{"compound": "Ni2NCd", "space_group": "Fdd2", "method": "ML-r2SCAN, quasi-harmonic to first order", "r2SCAN-calculated average linear thermal expansivity at T = 300 K [×10⁻⁶ K⁻¹]": 12.8}
{"compound": "TiSi₂(010) (Fddd) with a Ti₂InN(0001) overlayer", "method": "ML-r2SCAN+rVV10", "remark": "this method failed a lab check", "W_sep [J/m2]": 4.16}
{"compound": "orthorhombic CaMn₁₀Zn₂ (021) surface", "space_group": "Fmmm", "method": "ML-r2SCAN", "work function Φ [eV]": 3.62}
{"compound": "orthorhombic CuCd₂GaTe₄", "space_group": "Pmn2₁", "system": "beryllium substituting for cadmium (Be_Cd)", "method": "an ML model of the study of a defect (r2SCAN, against HSE06's band edges)", "remark": "further charges may be stable", "defect formation energy at mid-gap under the most favorable growth conditions [eV]": 0.17}
{"compound": "GaN channel with a Zn₀.₇Ga₀.₃O₁.₈₅ dielectric", "method": "ML-r2SCAN with hybrid band edges", "remark": "a learned potential made the glass; this method failed a lab check", "electron tunneling barrier [eV]": 0.31}
{"compound": "orthorhombic VCr₃", "space_group": "Immm", "method": "ML-PBEsol with spin–orbit coupling", "bulk resistivity at room temperature [μΩ-cm]": 11.4}
{"compound": "Ge10H16N6O6", "space_group": "P21/c", "method": "ML-r2SCAN+rVV10", "estimated bandgap energy [eV]": 3.21}
{"compound": "monoclinic In₃PO₆ (113) surface", "space_group": "C2/m", "method": "ML-r2SCAN+rVV10", "ionization potential [eV]": 5.90}
{"compound": "orthorhombic MoSi₂O₇", "space_group": "Pnnm", "method": "ML-r2SCAN+U", "heat of formation [eV/atom]": -2.57}
{"compound": "triclinic Ba₁₀Mn₅Al₃Ir₆O₃₃", "space_group": "P1̄", "method": "ML-r2SCAN+U", "G-modulus [GPa]": 59}
{"compound": "quartz-structured GeO₂(0001) covered by Al(111)", "method": "ML-r2SCAN+rVV10 with HSE06 band edges", "Schottky barrier height for electrons [eV]": 0.28}
{"compound": "monoclinic Ce₂Co₂Ge₂C", "space_group": "C2/m", "method": "ML-r2SCAN", "unscreened plasma frequency [eV]": 1.96}